| crystal | symmetry | case | theory | remark | result |
|---|---|---|---|---|---|
| CoPt(001) [P4/mmm]/Cu2SiS3(010) [Cc] stack | - | - | ML-r2SCAN+rVV10 | this method failed a lab check | work of separation 2.34 J/m² |
| CaSiGeO5 | #2 | - | ML-r²SCAN | - | electronic permittivity 3.26 |
| Amm2 KNbO3(010) on Pnma Ca2Si(001) | - | - | ML-r2SCAN+rVV10 | this method failed a lab check | work of separation 1.39 J/m² |
| Er4Zr3S12 | P-1 | (111) surface | ML-r²SCAN | 4f levels left out | ionization potential 6.26 eV |
| amorphous SiO2-Y2O3-MgO (18.5 mol% MgO and 8.7 mol% Y2O3, balance SiO2) | - | - | ML-r²SCAN | a learned potential made the glass | formation energy -3.06 eV/atom |
| Hf5Th2GeOsN2(100) surface | #119 | - | ML-r²SCAN | - | surface energy 1.67 J/m2 |
| Y3Zn gate electrode on amorphous ZrO2 | - | - | ML-r²SCAN | a learned potential made the glass; this method failed a lab check | effective work function 3.59 eV |
| Ce(001) on Si3N4(10−10) (β-silicon nitride structure) | - | - | ML-r2SCAN+rVV10 with HSE06 band edges | - | electron barrier 2.97 eV |
| La4Ca3O9 | #146 | - | ML-r²SCAN | - | electronic permittivity 3.89 |
| W3Nb | #225 | interchange of one Nb atom and one W atom, charge: 0 | ML-r²SCAN | - | energy to exchange two nearby atoms -0.02 eV |
| C(0001) [P63/mmc] on top of SrCO3(100) [Pnma] | - | - | ML-r2SCAN+rVV10 with HSE06 band edges | this method failed a lab check | electron barrier 3.77 eV |
| NiMo7 | #200 | - | ML-r²SCAN | - | resistivity at 300 K 46.1 μΩ cm |
| CaZrO3(001) [Pnma]/RbAu(110) [Pm-3m] heterointerface | - | - | ML-r2SCAN+rVV10 with HSE06 band edges | - | valence offset (film less substrate) -2.85 eV |
| LuSi2 (lutetium disilicide) | #180 | (10-11) facet | ML-r²SCAN | - | surface energy 1.04 J/m2 |
| C4H2KN3O | P21/c | - | ML-r2SCAN+rVV10 | - | hole mass 13.5 m_e |
| Tl2BeSe2 | Ibam | - | ML-HSE | - | electronic permittivity 8.8 |